Learned estimates of DFT results for possibly hypothetical materials.

Calculations on Cu<sub>2</sub>CoAlO<sub>4</sub> (copper cobalt aluminum oxide) (No. 164) with ML-r2SCAN yield a predicted E<sub>g</sub> of 1.37 eV.
With ML-PBEsol, we obtain for W3Ta (Fm-3m) a rigidity modulus of 127 GPa.
With ML-r2SCAN+U, we obtain for Ca<sub>11</sub>Fe<sub>2</sub>O<sub>14</sub> (calcium iron oxide) (No. 164) a formation enthalpy of -2.97 eV/atom.
Calculations on the In<sub>0.75</sub>Al<sub>0.25</sub>As/In<sub>0.5625</sub>Al<sub>0.4375</sub>As heterojunction on InAs(001) with ML-HSE06 + SOC (remark: this method failed a lab check) yield a ΔE<sub>c</sub> (In<sub>0.5625</sub>Al<sub>0.4375</sub>As relative to In<sub>0.75</sub>Al<sub>0.25</sub>As) of 0.23 eV.
With ML-r2SCAN+rVV10, we obtain for AgMg<sub>2</sub>GaTe<sub>4</sub> (silver magnesium gallium telluride) (No. 31) (temperature: 300) a lattice contribution to the thermal conductivity at 300 K (directional average, single isotope per element, r2SCAN + BTE) of 2.12 W/(m K).
With ML-r2SCAN, we obtain for the NiPd/HfSiO<sub>4</sub> interface (remark: a learned potential made the glass; this method failed a lab check) an effective work function of the metal on the dielectric of 4.86 eV.
With ML-r2SCAN, we obtain for Tb2Th2CN (R3m) a rigidity modulus of 36.6 GPa.
Calculations on a (10-12) slab of GaAlO<sub>3</sub> (gallium aluminum oxide) (No. 194) (from the bulk band edges) with ML-r2SCAN yield an ionization potential (IP) of 8.36 eV.